Within ML-DFT-r2SCAN, amorphous (ZnO)$_{0.55}$(TeO$_{2}$)$_{0.45}$ (remark: a learned potential made the glass) is found to have an ε(0) of 16.
Within ML-DFT-r2SCAN, amorphous (TiO$_{2}$)$_{0.72}$(MgO)$_{0.28}$ (remark: a learned potential made the glass) is found to have an ε(0) of 25.
Within ML-DFT-r2SCAN, amorphous (ZrO$_{2}$)$_{0.464}$(Bi$_{2}$O$_{3}$)$_{0.19}$(SiO$_{2}$)$_{0.226}$(TeO$_{2}$)$_{0.119}$ (remark: a learned potential made the glass) is found to have an ε(0) of 19.
amorphous (Al$_{2}$O$_{3}$)$_{0.351}$(GeO$_{2}$)$_{0.432}$(ZrO$_{2}$)$_{0.216}$ was studied in ML-DFT-r2SCAN (remark: a learned potential made the glass), where its ε(0) equals 10.
amorphous (HfO$_{2}$)$_{0.857}$(Lu$_{2}$O$_{3}$)$_{0.143}$ was studied in ML-DFT-r2SCAN (remark: a learned potential made the glass), where its ε(0) equals 18.
Within ML-DFT-r2SCAN, amorphous Si$_{0.74}$Zr$_{0.26}$O$_{0.687}$N$_{0.875}$ (remark: a learned potential made the glass) is found to have an ε(0) of 11.
Within ML-DFT-r2SCAN, amorphous (In$_{2}$O$_{3}$)$_{0.389}$(TiO$_{2}$)$_{0.611}$ (remark: a learned potential made the glass) is found to have an ε(0) of 21.
amorphous (Al$_{2}$O$_{3}$)$_{0.399}$(ZrO$_{2}$)$_{0.503}$(GeO$_{2}$)$_{0.098}$ was studied in ML-DFT-r2SCAN (remark: a learned potential made the glass), where its ε(0) equals 14.
Within ML-DFT-r2SCAN, amorphous (ZnO)$_{0.509}$(In$_{2}$O$_{3}$)$_{0.137}$(SnO$_{2}$)$_{0.248}$(Ga$_{2}$O$_{3}$)$_{0.106}$ (remark: a learned potential made the glass) is found to have an ε(0) of 14.
Within ML-DFT-r2SCAN, amorphous (P$_{2}$O$_{5}$)$_{0.869}$(SiO$_{2}$)$_{0.131}$ (remark: a learned potential made the glass) is found to have an ε(0) of 5.2.
Within ML-DFT-r2SCAN, amorphous (SiO$_{2}$)$_{0.532}$(B$_{2}$O$_{3}$)$_{0.156}$(BaO)$_{0.312}$ (remark: a learned potential made the glass) is found to have an ε(0) of 7.4.
amorphous (In$_{2}$O$_{3}$)$_{0.307}$(ZnO)$_{0.549}$(SiO$_{2}$)$_{0.144}$ was studied in ML-DFT-r2SCAN (remark: a learned potential made the glass), where its ε(0) equals 14.
Within ML-DFT-r2SCAN, amorphous (SiO$_{2}$)$_{0.65}$(ZrO$_{2}$)$_{0.22}$(CaO)$_{0.13}$ (remark: a learned potential made the glass) is found to have an ε(0) of 8.
Within ML-DFT-r2SCAN, amorphous Si$_{0.67}$Ta$_{0.18}$Y$_{0.15}$O$_{1.868}$N$_{0.098}$ (remark: a learned potential made the glass) is found to have an ε(0) of 8.
Within ML-DFT-r2SCAN, amorphous Si39B25Al19Zr17 oxide (remark: a learned potential made the glass) is found to have an ε(0) of 6.2.
Within ML-DFT-r2SCAN, amorphous (ZrO$_{2}$)$_{0.484}$(La$_{2}$O$_{3}$)$_{0.183}$(Nb$_{2}$O$_{5}$)$_{0.124}$(TiO$_{2}$)$_{0.209}$ (remark: a learned potential made the glass) is found to have an ε(0) of 24.
Within ML-DFT-r2SCAN, amorphous (Ta$_{2}$O$_{5}$)$_{0.606}$(Al$_{2}$O$_{3}$)$_{0.229}$(ZrO$_{2}$)$_{0.165}$ (remark: a learned potential made the glass) is found to have an ε(0) of 15.
Within ML-DFT-r2SCAN, amorphous Zn68Si24Sn8 oxide (remark: a learned potential made the glass) is found to have an ε(0) of 10.
Within ML-DFT-r2SCAN, amorphous (SnO$_{2}$)$_{0.448}$(ZnO)$_{0.402}$(In$_{2}$O$_{3}$)$_{0.149}$ (remark: a learned potential made the glass) is found to have an ε(0) of 15.
Within ML-DFT-r2SCAN, amorphous Zn71B29 oxide (remark: a learned potential made the glass) is found to have an ε(0) of 10.
Within ML-DFT-r2SCAN, amorphous Ga$_{16}$Ge$_{30}$As$_{26}$Se$_{28}$ (at.%) (remark: a learned potential made the glass) is found to have an ε(0) of 18.
amorphous (WO$_{3}$)$_{0.953}$(Nb$_{2}$O$_{5}$)$_{0.047}$ was studied in ML-DFT-r2SCAN (remark: a learned potential made the glass), where its ε(0) equals 13.
Within ML-DFT-r2SCAN, amorphous Ge$_{31}$As$_{7}$Te$_{11}$Se$_{51}$ (at.%) (remark: a learned potential made the glass) is found to have an ε(0) of 12.
amorphous (Sc$_{2}$O$_{3}$)$_{0.52}$(P$_{2}$O$_{5}$)$_{0.48}$ was studied in ML-DFT-r2SCAN (remark: a learned potential made the glass), where its ε(0) equals 10.
Within ML-DFT-r2SCAN, amorphous Hf$_{0.73}$Sr$_{0.15}$Si$_{0.12}$O$_{0.812}$N$_{0.692}$ (remark: a learned potential made the glass) is found to have an ε(0) of 19.
Within ML-DFT-r2SCAN, amorphous Zr55La29Ti16 oxide (remark: a learned potential made the glass) is found to have an ε(0) of 24.
amorphous In$_{6}$Ge$_{6}$As$_{46}$S$_{42}$ (at.%) was studied in ML-DFT-r2SCAN (remark: a learned potential made the glass), where its ε(0) equals 12.
Within ML-DFT-r2SCAN, amorphous (Ga$_{2}$O$_{3}$)$_{0.7}$(Al$_{2}$O$_{3}$)$_{0.3}$ (remark: a learned potential made the glass) is found to have an ε(0) of 10.
Within ML-DFT-r2SCAN, amorphous Si79H14C7 at 1.978 g/cm³ (remark: a learned potential made the glass) is found to have an ε(0) of 14.
amorphous Zr47C39H14 at 2.222 g/cm³ was studied in ML-DFT-r2SCAN (remark: a learned potential made the glass), where its ε(0) equals 17.
amorphous (TiO$_{2}$)$_{0.402}$(Ga$_{2}$O$_{3}$)$_{0.183}$(SiO$_{2}$)$_{0.237}$(GeO$_{2}$)$_{0.178}$ was studied in ML-DFT-r2SCAN (remark: a learned potential made the glass), where its ε(0) equals 11.
amorphous Hf$_{0.85}$Al$_{0.15}$O$_{1.448}$N$_{0.318}$ was studied in ML-DFT-r2SCAN (remark: a learned potential made the glass), where its ε(0) equals 20.